Properties predicted by machine learning for possibly hypothetical materials

ML-r2SCAN run on Ge₃TiO₈ (P-1), (0 0 1) facet finished: surface energy = 0.91 J/m²
ML-PBEsol run on Ti₂SiN (P6₃/mmc) finished: intrinsic resistivity at 300 K = 15.7 uOhm cm
ML-r2SCAN+rVV10 run on PaInNaCl₆ (P-31c) finished: formation energy from the elements = -1.96 eV/atom
ML-r2SCAN run on Ti3Se4 (P63/m) finished: shear modulus G = 41.3 GPa
ML-r2SCAN and r2SCAN+rVV10 run on YAlSe3 (Pm) finished: ion-clamped dielectric constant = 5.60
ML-HSE06 run on Ba2Pr(SiO3)2F3 (Pbcn) finished: ion-clamped dielectric constant = 2.77
ML-r2SCAN with HSE06 band edges run on Ag₂SO₃ (P2₁/c), fluorine substituting for oxygen (remark: further charges may be stable) finished: (0/+1) donor level above the valence band = 1.79 eV
ML-DD-r2SCANH run on Al₃LuO₆ (Cm) finished: estimated band gap E_g = 7.63 eV
ML-r2SCAN+rVV10 run on Ga₂HgTe₂S₂ (C2) finished: CBM effective mass = 0.181 m₀
ML-DD-RSH-CAM with spin-orbit coupling run on LuSr₂H₃O₂ (Cccm) finished: estimated band gap E_g = 5.24 eV
ML-r2SCAN+rVV10 with HSE06 band edges run on tetragonal RuO₂(110) on a cubic ZnGa₂O₄(100) substrate (remark: this method failed a lab check) finished: E_c − E_F at the interface = 1.66 eV
ML-r2SCAN+rVV10 run on Al(001) on W5Si3(101) (W5Si3 structure) (remark: this method failed a lab check) finished: work of separation = 3.23 J/m²